Estimates, from a fitted model

For each compound: ML-estimated enthalpy of formation [eV/at.]; ML-estimated melting point [kelvin]; ML-estimated average atomic volume [Å³]; ML-estimated Debye temperature θ_D [K]; ML-estimated incompressibility [GPa]
copper lead selenide Cu$_2$PbSe$_3$: -0.24 875 24 180 58
InPdPS$_5$: -0.51 1008 22 220 28
SbO: -1.2 1057 18.1 250 38
sodium calcium nitride NaCaN: -0.53 1238 16.9 470 66
Hf-Cu compound HfCu$_2$: -0.18 1439 15.0 280 130
gallium iron phosphide GaFe$_3$P: -0.36 1371 12.1 460 170
praseodymium cadmium silver chloride Pr$_3$Cd$_2$Ag$_3$Cl$_{16}$: -1.8 763 25 180 33
Li2Mg6Ge7O21: -2.5 1615 11.0 580 120
Eu-Cd compound EuCd (Pm$\bar{3}$m): -0.40 1082 31 170 31
VZnCo2: -0.19 1568 11.9 440 190
Al-Cu-Nb compound AlCuNb: -0.32 1568 14.8 420 160
rubidium silver selenide RbAgSe: -0.79 1096 28 180 28
cesium copper bromide Cs$_3$CuBr$_5$: -1.6 752 39 110 13
Eu2Sn: -0.77 1535 35 180 31
strontium barium sulfide Sr$_{0.4985}$Ba$_{0.4985}$S: -2.4 2217 30 270 49
sodium iron selenide Na$_2$FeSe$_2$: -0.9 1044 24 210 29
cobalt indium oxide Co$_{2.94}$In$_{0.06}$O$_4$ (Fd$\bar{3}$m): -1.4 1868 9.4 520 220
Ca(AlF4)2: -4.0 1196 12.8 520 79
lead palladium bromide PbPdBr$_4$ (I4/mcm): -0.73 653 30 120 20
FeCoO3: -1.5 1670 9.5 580 220
tantalum boride Ta$_3$B: -0.42 2814 14.6 370 250
NaFeH$_2$CO$_5$: -1.5 827 10.1 440 59
aluminum bromide AlBr$_2$: -1.2 498 33 130 10
Eu2B13C4: -0.38 2405 9.4 730 170
Ni-Cr-In compound Ni$_2$CrIn (Fm$\bar{3}$m): -0.11 1468 13.6 260 140
silver cesium fluoride AgCsF$_2$: -2.0 775 22 160 32
lithium oxide Li$_4$O$_6$: -1.2 787 8.8 600 51
Al-Cu compound AlCu$_3$: -0.18 1300 12.4 330 130
indium sulfide InS$_2$: -0.58 1121 22 250 52
yttrium copper fluoride Y$_2$CuF$_8$: -3.7 1294 12.9 400 77
thulium hydride TmH$_3$: -0.63 1401 9.1 430 90
MnAgAsO$_4$: -1.5 1197 13.0 330 90